The numbers that follow are not calculations or measurements: all are machine-learned estimates of what the specified method would give. Some random noise has been added.

Method: estimated HSE06; property: pairwise binding energy; structure: Ba at a site normally held by Mo with a single C atom replacing Mo as its nearest neighbour in monolayer MoS2 (remark: all defects neutral); value: 1.9 eV.
For the binding energy (energy released when two neutral defects form a neutral pair) of the Nb interstitial with the Cd-on-In substitution as its nearest neighbour in InGaAs2, estimated HSE06 yields 1.43 eV.
For a system consisting of the H-on-Se substitution with an adsorbed Zn atom as its nearest neighbour in monolayer MoSe2, the estimated HSE06 neutral-pair binding energy is 1.9 eV.
In estimated HSE06, the pair binding strength (energy by which the neutral pair lies below its separate neutral constituents) associated with Pd at a site normally held by Si adjacent to a single Sb atom replacing Si in SiO2 is 6.3 eV.
Method: estimated HSE06; property: pair binding strength (energy by which the neutral pair lies below its separate neutral constituents); structure: substitutional Re on the Zn site with one vanadium atom in an interstitial position as its nearest neighbour in zinc-blende ZnS; value: about 3.0 eV.
Property: defect binding energy (pair and separate parts all uncharged, positive means bound); system: Cd at a site normally held by Sc with the Ag interstitial as its nearest neighbour in Sc2O3 (Ia-3); estimated HSE06 value: about 5.28 eV.
The estimated HSE06 prediction for the pair binding strength (energy by which the neutral pair lies below its separate neutral constituents) of the nearest-neighbour pair of one Cr atom in an interstitial position and N at a site normally held by C in SiC (P63mc) is 1.0 eV.
At the estimated HSE06 level, the binding energy (separated minus paired, all defects neutral) for a complex of interstitial B and the Bi_O substitutional defect at nearest-neighbour separation in Al2O3 (R-3c) is 5.2 eV.
The estimated HSE06 data give the pair binding energy (energy of the isolated neutral defects minus that of the neutral pair) for the nearest-neighbour configuration of one C atom in place of a host Mo atom and Bi at a site normally held by Mo in monolayer MoS2 as 1.6 eV.
According to estimated HSE06, the neutral complex binding energy for a complex of a single Re atom replacing Cu and the Ca-on-Cu substitution at nearest-neighbour separation in cuprite Cu2O equals about 0.5 eV.
The value we adopt for the estimated HSE06 defect binding energy (pair and separate parts all uncharged, positive means bound) of Re substituting for Zr directly beside Fe at an interstitial site in zircon, ZrSiO4 is about 4.99 eV.
In the case of the As_Zn substitutional defect paired with interstitial Al at nearest-neighbour distance in ZnSe (F-43m), the defect-pair binding energy (all species neutral, positive for attraction) from estimated HSE06 is about 2.7 eV.
For reference, the estimated HSE06 pairwise binding energy for In0.5Ga0.5As, with In and Ga in alternate (001) planes (the real alloy is mostly random) containing S substituting for As and a single Ga vacancy as nearest neighbours (remark: all defects neutral) is 1.80 eV.
Estimated HSE06 | vanadium substituting for Ca directly beside a single Mn atom replacing Ca in CaF2 | pair stabilization energy (energy saved by combining two neutral defects into a neutral complex) | 0.99 eV
Evaluating the pairing energy (isolated neutral defects minus neutral pair, positive if bound) for one Re atom in place of a host W atom in the first coordination shell of one N atom adsorbed on the sheet in monolayer WS2 with estimated HSE06 gives 0.5 eV.
